Crystal & Space group & Case & Theory & Remark & Result \\
\hline
ScTi$_{2}$Si$_{3}$ & #20 & (131) surface plane & ML-DFT (r2SCAN) & - & surface energy γ 1.74 J m⁻² \\
a-Hf$_{24.3}$Al$_{8.2}$Mg$_{3.2}$O$_{64.2}$ & - & - & ML-r2SCAN+rVV10 & a learned potential made the glass & formation energy E$_{f}$ -3.57 eV per atom \\
Sn & R-3m & dilute Se solute & ML-r2SCAN+rVV10 & - & solution energy referenced to the solute's elemental chemical potential -0.06 eV \\
Y2HfGe2 & P4/mbm & - & ML-DFT (r2SCAN) & - & ΔE$_{f}$ -0.81 eV per atom \\
Sr dissolved in Cu at 450 K & - & - & ML-DFT (r2SCAN) & - & free energy of solute segregation to grain boundaries -1.99 eV \\
Th3Al & Pnma & - & ML-DFT (r2SCAN) & - & compression modulus 58 GPa \\
interface between CoSi and AlGaN$_{2}$(0001) & - & - & ML-DFT (r2SCAN) & - & interface energy 2.00 J m⁻² \\
AlNb$_{2}$C & #194 & (10-10) surface plane & ML-DFT (r2SCAN) & - & r2SCAN-calculated hydrogen adsorption energy ΔE_H -0.73 eV \\
Sr$_{2}$Ge$_{4}$SbRh$_{3}$ & #139 & - & ML-DFT (r2SCAN) & - & electrical resistivity at 300 K 37.0 uOhm cm \\
Li dissolved in Ru at 550 K & - & - & ML-DFT (r2SCAN) & - & free energy of solute segregation to grain boundaries -0.51 eV \\
a-Si$_{34.1}$B$_{2.3}$Zr$_{1.5}$O$_{37.3}$N$_{24.9}$ & - & - & ML-r2SCAN+rVV10 & a learned potential made the glass & formation energy E$_{f}$ -2.10 eV per atom \\
Si0.9375Sn0.0625/Si0.25Ge0.6875Sn0.0625 on In0.5Ga0.5As(001) & - & - & ML-HSE06+SOC & this method failed a lab check & conduction-band edge of Si$_{0.25}$Ge$_{0.6875}$Sn$_{0.0625}$ above that of Si$_{0.9375}$Sn$_{0.0625}$ 0.46 eV \\
MgS/AlP0.625Sb0.375 on InP(001) & - & - & ML-HSE06+SOC & this method failed a lab check & valence-band edge of MgS above that of AlP$_{0.625}$Sb$_{0.375}$ -2.21 eV \\
a-Al$_{17.8}$Si$_{14.8}$B$_{4.4}$O$_{63}$ & - & - & ML-r2SCAN+rVV10 & a learned potential made the glass & tensile modulus 85 GPa \\
BaTi$_{0.5}$Zr$_{0.5}$O$_{3}$/BaSnO$_{3}$ heterostructure on a (001) KTaO$_{3}$ substrate & - & - & an ML model of a dielectric-dependent hybrid+SOC & this method failed a lab check & valence-band edge of BaZr$_{0.5}$Ti$_{0.5}$O$_{3}$ above that of BaSnO$_{3}$ 0.48 eV \\
amorphous Al55Ta33Ti12 oxide & - & - & ML-DFT (r2SCAN) & a learned potential made the glass & static dielectric constant 13.2 \\
Pt(111) on TeO2(101) (paratellurite structure) & - & - & ML-r2SCAN+rVV10 with HSE06 band edges & - & electron Schottky barrier 2.10 eV \\
CrWAsO & #129 & - & ML-DFT (r2SCAN) & without LO-TO splitting & highest optical phonon frequency at Γ 510 cm⁻¹ \\
crystalline Nb$_{3}$Mo/a-ZrO$_{2}$ gate stack, interfacial oxygen 4.5 nm⁻² & - & - & ML-DFT (r2SCAN) & a learned potential made the glass & unrelaxed work of adhesion 3.26 J m⁻² \\
InScMg$_{4}$H$_{2}$N$_{4}$ & #2 & - & ML-DFT (r2SCAN) & - & predicted E$_{gap}$ 2.11 eV \\
LaSiP$_{3}$ & #14 & substitutional Te on the P site (TeP) & ML-r2SCAN with HSE06 band edges & further charges may be stable & transition level ε(+/0) measured from the VBM 1.23 eV \\
R-3m CdCN2(01-12) on Pnnm RuAs2(010), fit 2 & - & - & ML-r2SCAN+rVV10 with HSE06 band edges & - & valence-band edge of CdCN$_{2}$ above that of RuAs$_{2}$ -0.64 eV \\
Ti3Si on amorphous ZrO2 & - & - & ML-DFT (r2SCAN) & a learned potential made the glass & unrelaxed work of adhesion 3.94 J m⁻² \\
amorphous In51Zn32Al17 oxide & - & - & ML-r2SCAN+rVV10 & a learned potential made the glass & mass density (ρ) 5.94 g/cm3 \\